Estimates from a network trained on simulations for possibly hypothetical materials (not first-principles results)

formula & symmetry & case & functional & remark & result \\
\hline
a-SiCaON (23.6 at.% Si, 18.5 at.% Ca, 42.3 at.% O and 15.6 at.% N) & - & - & ML-r²SCAN with HSE06's shift & a learned potential made the glass; this method failed a lab check & predicted E_g (Tauc) 5.24 eV \\
MgTi₂O₅(110)/AlN(112̄0) junction & - & - & ML-r²SCAN+rVV10 with HSE06 band edges & - & barrier height for holes going from the film to the substrate -1.56 eV \\
tin sulfide (Sn₃S₄) & Ccce & (131) facet & ML-r²SCAN & - & workfunction 4.94 eV \\
Cu-Sn compound CuSn₃ & Im3̄ & - & ML-r²SCAN & - & formation energy per atom 0.12 eV per atom \\
a-Se-Bi-Ta (24 at.% Bi and 19 at.% Ta, balance Se) & - & - & ML-r²SCAN with HSE06's shift & a learned potential made the glass; this method failed a lab check & predicted E_g (Tauc) 1.59 eV \\
Cs₂La₄Th₂Ge₅Se₇ & P1 & Pd_Th & ML-r²SCAN with HSE06 band edges & further charges may be stable & transition level ε(1+/0) measured from the VBM 0.15 eV \\
amorphous Al₀.₉Mg₀.₁O₁.₄₅ in contact with GaAs & - & - & ML-r²SCAN with hybrid band edges & a learned potential made the glass; this method failed a lab check & conduction band discontinuity (insulator minus the semiconductor) 2.17 eV \\
AuGa₂/ZnTe(001) Schottky contact & - & - & ML-r²SCAN with HSE06 band edges & this method failed a lab check & Φ_Bn 1.13 eV \\
Na3VO4 & Pmn21 & - & ML-r²SCAN & - & m_h 8.4 m₀ \\
amorphous HfMgO3 on InGaP2 & - & - & ML-r²SCAN with hybrid band edges & a learned potential made the glass; this method failed a lab check & conduction band discontinuity (insulator minus the semiconductor) 2.02 eV \\
RbRhS₂O₈ & P3̄ & - & ML-r²SCAN & - & m_h 7.5 m₀ \\
Sr-La-Ag compound SrLaAg₄ & Immm & (001) facet & ML-r²SCAN & - & E_ads(F) from r2SCAN -2.92 eV \\